Estimates for ideal, clean interfaces

1. cubic PbS(110) on top of cubic C(110): surrogate r2SCAN+rVV10 ideal work of separation 1.52 J m-2
2. P-6m2 ZrTe(10-11) on P63mc CdSe(10-10): surrogate r2SCAN+rVV10 (remark: this method failed a lab check: work of separation) ideal work of separation 1.41 J m-2
3. Fm-3m NbN(100) on Pa-3 MgSe2(100): surrogate r2SCAN+rVV10 (remark: this method failed a lab check: work of separation) ideal work of separation 1.01 J m-2
4. orthorhombic InBr(010) on top of cubic Hg3S2Cl2(100): surrogate r2SCAN+rVV10 ideal work of separation 0.6 J m-2
5. orthorhombic ScGe(010) on top of cubic CoCr2O4(110): surrogate r2SCAN+rVV10 (remark: this method failed a lab check: work of separation) ideal work of separation 2.32 J m-2
6. monoclinic TiO(20-1) on top of anti-ThCr2Si2-type Gd2BiO2(001): surrogate r2SCAN+rVV10 ideal work of separation 2.44 J m-2
7. Cmcm CaAg(010) on Fm-3m YB12(111): surrogate r2SCAN+rVV10 ideal work of separation 2.76 J m-2
8. α-CaF2(110) on top of cubic Li2S(110): surrogate r2SCAN+rVV10 ideal work of separation 1.05 J m-2
9. orthorhombic CaZrO3(010) on top of tetragonal AlInAs2(112) [zincblende (110)]: surrogate r2SCAN+rVV10 ideal work of separation 0.81 J m-2
10. face-centered cubic Th(111) on top of hexagonal GaN(10-10): surrogate r2SCAN+rVV10 (remark: this method failed a lab check: work of separation) ideal work of separation 2.82 J m-2
11. WC-type ZrTe(10-10) on top of monoclinic Ni3Sn4(001): surrogate r2SCAN+rVV10 ideal work of separation 0.93 J m-2
12. CaF2-type NiSi2(110) on top of monoclinic TiS3(10-1): surrogate r2SCAN+rVV10 (remark: this method failed a lab check: work of separation) ideal work of separation 1.01 J m-2
13. SiC(110) [F-43m] on top of chalcopyrite-type CuPN2(101): surrogate r2SCAN+rVV10 ideal work of separation 3.23 J m-2
14. cubic TaIr3(110) on top of orthorhombic ScSi(010): surrogate r2SCAN+rVV10 ideal work of separation 5.19 J m-2
15. orthorhombic Cu2SnTe3(010) on top of D8m W5Si3(110): surrogate r2SCAN+rVV10 ideal work of separation 2.26 J m-2
16. CaFe2O4-type SrY2O4(100) on top of rhombohedral NaHoS2(0001): surrogate r2SCAN+rVV10 ideal work of separation 0.92 J m-2